Task: estimate the ML-r2SCAN meta-GGA result for a neutral As monovacancy in hafnium arsenide (HfAs) in I4_1md, No. 109 (under arsenic-rich conditions).
Answer: formation energy E_f 4.0 eV

Q: What does ML-r2SCAN meta-GGA give for a neutral O monovacancy in lead tantalum oxide (Pb2Ta2O7) in Cmcm, No. 63 (under oxygen-rich conditions)?
A: The formation energy E_f is 4.6 eV.

Q: What does ML-r2SCAN meta-GGA give for a neutral Te monovacancy in hafnium chromium telluride (HfCr2Te20) in Fd-3m, No. 227 (under tellurium-rich conditions)?
A: The formation energy E_f is 0.5 eV.

Q: What does ML-r²SCAN+rVV10 give for a neutral Ge vacancy in GaGe2As in R3m (Ge-rich)?
A: The formation energy E_f is 2.2 eV.

Task: estimate the ML-r2SCAN meta-GGA result for a neutral Au monovacancy in Ca2AuSn2 intermetallic in C2/m, No. 12 (under gold-rich conditions).
Answer: formation energy E_f 1.7 eV

Task: estimate the ML-r2SCAN meta-GGA result for a neutral Ga monovacancy in La3Mn2Ga3 intermetallic in R-3, No. 148 (under gallium-rich conditions).
Answer: formation energy E_f 1.8 eV

Q: What does ML-r2SCAN meta-GGA give for a neutral Ti monovacancy in dysprosium titanium silicide (DyTiSi) in P4/nmm, No. 129 (under titanium-rich conditions)?
A: The formation energy E_f is 2.7 eV.

Q: What does ML-r2SCAN meta-GGA give for a neutral Cs vacancy in CsSnBi in Imm2 (Cs-rich)?
A: The formation energy E_f is 2.2 eV.

Q: What does ML-r2SCAN meta-GGA give for a neutral N vacancy in NaSc2(CN2)2F3 in C2/c (N-rich)?
A: The formation energy E_f is 3.3 eV.

Task: estimate the ML-r²SCAN+U result for a neutral O vacancy in GdTaO3 in Pnma (O-rich).
Answer: formation energy E_f 6.3 eV

Task: estimate the ML-r2SCAN meta-GGA result for a neutral Pt monovacancy in LiPtBi intermetallic in F-43m, No. 216 (under platinum-rich conditions).
Answer: formation energy E_f 0.8 eV

Task: estimate the ML-r2SCAN meta-GGA result for a neutral O monovacancy in W3O7N in Amm2, No. 38 (under oxygen-rich conditions).
Answer: formation energy E_f 4.7 eV

Q: What does ML-r2SCAN meta-GGA give for a neutral O monovacancy in iron vanadium oxide (Fe3V2O8) in P-1, No. 2 (under oxygen-rich conditions)?
A: The formation energy E_f is 4.2 eV.

Q: What does ML-r2SCAN meta-GGA give for a neutral Nb vacancy in Nb21Cu9Ge8 in I4mm (Nb-rich)?
A: The formation energy E_f is 0.6 eV.

Q: What does ML-r2SCAN meta-GGA give for a neutral Cr vacancy in CrIr3Al4 in P4/mmm (Cr-rich)?
A: The formation energy E_f is 0.4 eV.

Task: estimate the ML-r2SCAN meta-GGA result for a neutral O monovacancy in cadmium bismuth oxide (CdBi2O4) in Fd-3m, No. 227 (under oxygen-rich conditions).
Answer: formation energy E_f 3.2 eV

Task: estimate the ML-r2SCAN meta-GGA result for a neutral Ir monovacancy in tantalum iridium boride (TaIrB3) in Cmcm, No. 63 (under iridium-rich conditions).
Answer: formation energy E_f 1.2 eV

Task: estimate the ML-r2SCAN meta-GGA result for a neutral O monovacancy in Y2Zn4ThO4Se5 in I4_1/amd, No. 141 (under oxygen-rich conditions).
Answer: formation energy E_f 6.8 eV

Task: estimate the ML-r2SCAN meta-GGA result for a neutral Au monovacancy in gold indium antimonide (Au3In2Sb) in Cmcm, No. 63 (under gold-rich conditions).
Answer: formation energy E_f 0.6 eV

Q: What does ML-r2SCAN meta-GGA give for a neutral S vacancy in S2Ag7 in Cmcm (S-rich)?
A: The formation energy E_f is 1.5 eV.

Q: What does ML-r2SCAN meta-GGA give for a neutral O vacancy in LaPaO4 in I4/mcm (O-rich)?
A: The formation energy E_f is 6.1 eV.

Task: estimate the ML-r²SCAN+rVV10 result for a neutral F monovacancy in TlTaOBr2F2 in C2, No. 5 (under fluorine-rich conditions).
Answer: formation energy E_f 5.8 eV

Task: estimate the ML-r2SCAN meta-GGA result for a neutral Cu monovacancy in La5AlCu2Te4S4 in Cc, No. 9 (under copper-rich conditions).
Answer: formation energy E_f 0.2 eV

Q: What does ML-r2SCAN meta-GGA give for a neutral N monovacancy in scandium gallium nitride (Sc3GaN) in Cmcm, No. 63 (under nitrogen-rich conditions)?
A: The formation energy E_f is 5.0 eV.

Task: estimate the ML-r2SCAN meta-GGA result for a neutral Ag monovacancy in potassium silver vanadium selenide (K2AgVSe4) in Fddd, No. 70 (under silver-rich conditions).
Answer: formation energy E_f 1.1 eV

Task: estimate the ML-r2SCAN meta-GGA result for a neutral In monovacancy in L21 Pd2HfIn (under indium-rich conditions).
Answer: formation energy E_f 2.4 eV

Q: What does ML-r2SCAN meta-GGA give for a neutral Pd vacancy in Zr6FePd2 in P-62m (Pd-rich)?
A: The formation energy E_f is 2.4 eV.

Q: What does ML-r2SCAN meta-GGA give for a neutral Y monovacancy in Y6Nb2V2P3Se19 in P3m1, No. 156 (under yttrium-rich conditions)?
A: The formation energy E_f is 6.1 eV.

Task: estimate the ML-r2SCAN meta-GGA result for a neutral Hf monovacancy in hafnium silicide (HfSi) in Pnma, No. 62 (under hafnium-rich conditions).
Answer: formation energy E_f 3.7 eV

Task: estimate the ML-r2SCAN meta-GGA result for a neutral S monovacancy in GeTh2S4 in P2_1, No. 4 (under sulfur-rich conditions).
Answer: formation energy E_f 3.7 eV

Task: estimate the ML-r2SCAN meta-GGA result for a neutral O monovacancy in Fe2O(NO3)4 in C2/c, No. 15 (under oxygen-rich conditions).
Answer: formation energy E_f 0.9 eV

Q: What does ML-r²SCAN+rVV10 give for a neutral Bi monovacancy in BiGe4Te5 in Immm, No. 71 (under bismuth-rich conditions)?
A: The formation energy E_f is -0.7 eV.